non-crystalline SiAlBZrOxNy (Si:Al:B:Zr = 46:34:11:9, O:N = 42:58)
functional: ML-r2SCAN
remark: a learned potential made the glass
dielectric constant κ (static): 9

amorphous Zn75Sn14W7In4 oxide
functional: ML-r2SCAN
remark: a learned potential made the glass
dielectric constant κ (static): 15

non-crystalline Sn0.77Hf0.23O2
functional: ML-r2SCAN
remark: a learned potential made the glass
dielectric constant κ (static): 15

non-crystalline HfBiOxNy (Hf:Bi = 85:15, O:N = 87:13)
functional: ML-r2SCAN
remark: a learned potential made the glass
dielectric constant κ (static): 22

non-crystalline SiCaOxNy (Si:Ca = 84:16, O:N = 39:61)
functional: ML-r2SCAN
remark: a learned potential made the glass
dielectric constant κ (static): 8

non-crystalline B0.63P0.25Si0.12O1.81
functional: ML-r2SCAN
remark: a learned potential made the glass
dielectric constant κ (static): 4.0

non-crystalline Hf0.92Y0.08O1.96
functional: ML-r2SCAN
remark: a learned potential made the glass
dielectric constant κ (static): 19

non-crystalline K0.23Se0.77
functional: ML-r2SCAN
remark: a learned potential made the glass
dielectric constant κ (static): 11

non-crystalline Ti0.62Nb0.38O2.19
functional: ML-r2SCAN
remark: a learned potential made the glass
dielectric constant κ (static): 29

a-Sn0.61Mn0.39 (2.362 g/cm3)
functional: ML-r2SCAN
remark: a learned potential made the glass
dielectric constant κ (static): 22

amorphous Co47Ba29B24 oxide
functional: ML-r2SCAN
remark: a learned potential made the glass
dielectric constant κ (static): 12

non-crystalline Zr0.44Zn0.32Te0.24O1.68
functional: ML-r2SCAN
remark: a learned potential made the glass
dielectric constant κ (static): 19

amorphous As26Ge14Te60
functional: ML-r2SCAN
remark: a learned potential made the glass
dielectric constant κ (static): 23

non-crystalline SnOxNy (O:N = 19:81)
functional: ML-r2SCAN
remark: a learned potential made the glass
dielectric constant κ (static): 21

non-crystalline Y0.82Hf0.13Al0.05O1.565
functional: ML-r2SCAN
remark: a learned potential made the glass
dielectric constant κ (static): 18

non-crystalline Zr0.53Bi0.25Te0.22O1.875
functional: ML-r2SCAN
remark: a learned potential made the glass
dielectric constant κ (static): 21